Machine-learning estimates, not calculations

We ran surrogate HSE06 on the P_Si-Sb_Si complex in 4H-SiC [P63mc] and found that its fixed-charge binding energy for P_Si(+1) + Sb_Si(+1) + 2 e⁻ → P_Si–Sb_Si(0) is 0.15 eV.

When Hf on B's site next to Mg on B's site in BN [F-43m] is calculated with estimated HSE06 (remark: shallow levels aren't counted), the transition level below conduction band (-1/-2) is 0.11 eV.

When Lu occupying one Hf site paired with a single F interstitial at nearest-neighbour distance in polar orthorhombic HfO2 is calculated with ML-predicted HSE06, the complex binding energy, Lu_Hf(-1) + F_i(+1) → Lu_Hf–F_i(0) is 0.74 eV.

When a nearest-neighbor pair of Fe substituting for Al and Ag substituting for Al in α-Al2O3 is calculated with ML-estimated HSE06, the binding energy (positive if they attract) (Ag_Al(0) + Fe_Al(+2) → Ag_Al–Fe_Al(+2)) is 0.45 eV.

When a complex of a Mg atom occupying a Hf site and a H atom at an interstitial site in Hf0.5Zr0.5O2 in hafnia's polar orthorhombic form, with Hf and Zr in alternate (001) planes is calculated with ML-estimated HSE06, the binding energy associated with Mg_Hf(+1) + H_i(+1) → Mg_Hf–H_i(+2) is 0.37 eV.

When Te on the O site next to Y replacing a Zr atom in monoclinic ZrO2 is calculated with ML-estimated HSE06, the charge-conserving binding energy for Te_O(+4) + Y_Zr(-1) → Te_O–Y_Zr(+3) is 1.25 eV.

When the Si_N-C_i pair in wurtzite AlN is calculated with ML-estimated HSE06, the binding energy for Si_N(-1) + C_i(-2) → Si_N–C_i(-3) is -0.24 eV.

We ran surrogate HSE06 on the O-on-C substitution next to a single Na interstitial in diamond (remark: shallow levels aren't counted) and found that its +1/0 thermodynamic level below the CBM is 3.01 eV.

When Si at a site normally held by O immediately neighbouring the Mo-on-Ga substitution in monoclinic Ga2O3 is calculated with ML-HSE06, the defect-pair binding energy for Mo_Ga(+1) + Si_O(+2) → Mo_Ga–Si_O(+3) is 0.06 eV.

We ran ML-estimated HSE06 on Hf occupying one Zr site and Mo substituting for Zr side by side in zircon (ZrSiO4) and found that its binding energy of the -1 complex is 0.09 eV.

When one Nb atom in place of a host Si atom as a nearest neighbour of one Cr atom in an interstitial position in α-quartz SiO2 [P3221] is calculated with ML-predicted HSE06 (remark: shallow levels aren't counted), the (+2/+1) level measured from the valence band maximum is 2.86 eV.

We ran surrogate HSE06 on the C_O-F_O pair in wurtzite ZnO (remark: shallow levels aren't counted) and found that its ε(+5/+3) − E_V is 0.01 eV.

We ran ML-HSE06 on a single Ag atom replacing Si and a single Si vacancy side by side in HfSiO4 [I41/amd] and found that its binding energy (positive if they attract) (Ag_Si(0) + v_Si(0) → Ag_Si–v_Si(0)) is 1.76 eV.

When B replacing a Si atom next to a Cu interstitial in zinc-blende SiGe [F-43m] (an ordered alloy) is calculated with ML-estimated HSE06, the binding energy for B_Si(-1) + Cu_i(+1) → B_Si–Cu_i(0) is 0.55 eV.

We ran surrogate HSE06 on S on Si's site next to interstitial Co in diamond cubic Si [Fd-3m] (remark: shallow levels aren't counted) and found that its transition level above valence band (+1/0) is 1.01 eV.

When O on S's site next to Se on S's site in 2H-MoS2 [P63/mmc] is calculated with surrogate HSE06, the binding energy for all-neutral constituents is 0.01 eV.